Values estimated by a neural network for real and hypothetical materials (not first-principles results)

With ML-r2SCAN with HSE06 band edges, we obtain for an O vacancy in ordered Zn0.25Mg0.75CO3 [R32] (under the most favorable growth conditions for the defect) (remark: further charges may be stable) a formation energy (E_F = E_g/2) of 2.6 eV. With ML-r2SCAN+rVV10, we obtain for non-crystalline Te63Se22Sb15 (remark: a learned potential made the glass) a density (d) of 5.6 g/cm³. With ML-DFT-r2SCAN, we obtain for the neodymium copper platinum oxide NdCu3Pt4O12 [Im-3] a bulk modulus of 226 GPa. Calculations on Sr at the Ag position in rubidium silver sulfide Rb2Ag4S3 [C2/m] with ML-r2SCAN with HSE06 band edges (remark: further charges may be stable) yield a trap level E_t − E_v (+/0) of 0.9 eV. With ML-DFT-r2SCAN, we obtain for amorphous Sb88Ta12 oxide (remark: a learned potential made the glass) a formation energy of -1.9 eV atom⁻¹. With ML-DFT-HSE06, we obtain for La2AsH3 [C2/m] a predicted band-gap energy of 1.4 eV. With ML-r2SCAN+rVV10, we obtain for Al2TeSeBr2 [Cm] a m_h* of 1.1 m₀. With ML-DFT-r2SCAN, we obtain for the yttrium iron silicide YFe10Si2 [C2/m] a Drude plasma energy ħΩ_p of 3.2 eV. Calculations on the (102) surface of Cs2Na3Mg5Sb5 [P4/nmm] with ML-r2SCAN+rVV10 yield a specific surface energy of 0.5 J m-2. Calculations on the (02-21) facet of CuV2O6 [R-3] with ML-r2SCAN+U+rVV10 yield a valence band maximum below the vacuum level of 8.1 eV. With ML-DFT-r2SCAN, we obtain for the (110) facet of barium aluminum germanide Ba2AlGe3 [Fmmm] a work function φ of 3.2 eV. Calculations on KPbLaBr6 [P-31c] with ML-r2SCAN+rVV10 yield a m_h* of 8 m₀.